Compound	Symmetry	Theory	Longitudinal wave speed cL [km/s]
Rb₂BeO₂	P2₁/c, No. 14	ML-r²SCAN	3.58
Ho₃Al₆CrC₇	P3̄, No. 147	ML-r²SCAN	7.30
LaNi₂Zn₂	C2/c, No. 15	ML-r²SCAN	4.14
Sc₂Al₃Si₂	C2/m, No. 12	ML-r²SCAN	8.01
Y₂Mg₂Ru₅Au₄	Pmma, No. 51	ML-r²SCAN	4.36
WTi₅N₄	C2/m, No. 12	ML-r²SCAN	7.81
TaCr₄	I4/m, No. 87	ML-r²SCAN	5.18
ZrTiAuN	Cmcm, No. 63	ML-r²SCAN	5.47